Approximate values from a learned model for possibly hypothetical materials (not simulated directly).

compound & space group & case & functional & remark & result \\
\hline
La$_2$InTe & Fm$\bar{3}$m, cubic & - & ML-r2SCAN & - & heat of formation -1.1 eV atom⁻¹ \\
orthorhombic NiSi(111)/tetragonal BaTiO$_3$(100) junction & - & - & ML-r²SCAN+rVV10 & this method failed a lab check & ideal work of separation 1.9 J/m2 \\
Ba$_2$(PO$_4$)I & P2$_1$/c, monoclinic & - & ML-r2SCAN & - & high-frequency dielectric constant 3.1 \\
Sr7Pb2Ge7F48 & P1 & - & ML-HSE06 & - & estimated energy band gap 4.8 eV \\
Mn$_2$InBO$_6$ & P2$_1$, monoclinic & - & ML-HSE06 & - & estimated energy band gap 2.1 eV \\
1L antimonene supported on AuAl$_2$(111) & - & - & ML-r²SCAN+rVV10 & - & work of separation without relaxation 0.9 J/m2 \\
In$_x$Ga$_{1-x}$Sb (x = 0.9375)/In$_{0.5}$Al$_{0.5}$As$_{0.875}$Sb$_{0.125}$ on In$_{0.54}$Al$_{0.46}$As(001) & - & - & ML-HSE06 + SOC & this method failed a lab check & band offset CBM(In$_{0.5}$Al$_{0.5}$As$_{0.875}$Sb$_{0.125}$) − CBM(In$_{0.9375}$Ga$_{0.0625}$Sb) 0.1 eV \\
SrCoGeO4 & P63 & - & ML-r2SCAN & - & G 30 GPa \\
SbCoMn$_2$O$_6$ & P2$_1$/c, monoclinic & - & ML-r²SCAN+U+rVV10 & - & estimated energy band gap 1.8 eV \\
MnIn2Al & P21/c & - & ML-r2SCAN & - & heat of formation 0.0 eV atom⁻¹ \\
ordered GeSe$_{0.875}$S$_{0.125}$ & P$\bar{1}$, triclinic & Al substituting for Ge & ML-HSE06 & further charges may be stable & (0/-) acceptor level above the valence band 0.9 eV \\
PbHg2F6 & Cmce & Hg migration by the interstitial mechanism, charge: 2, path: the easiest & ML-HSE06 on a learned potential's paths & - & migration energy barrier 0.4 eV \\
Ru$_3$P$_4$ & P2$_1$/m, monoclinic & - & ML-PBEsol & - & G 127 GPa \\
BaZnSn$_2$O$_6$ & C2/c, monoclinic & (11$\bar{1}$) surface plane, from the bulk band edges & ML-HSE06 & - & ionization potential (IP) 7.0 eV \\
rhombohedral TlErS$_2$(0001)/tetragonal CuAlS$_2$(103) junction & - & - & ML-r²SCAN+rVV10 with HSE06 band edges & 4f levels left out & band offset VBM(TlErS$_2$) − VBM(CuAlS$_2$) 1.2 eV \\
InSe(0001) (P$\bar{6}$m2) contacted by cubic LaPb$_3$(110) & - & - & ML-r²SCAN+rVV10 with HSE06 band edges & this method failed a lab check & electron injection barrier -0.1 eV \\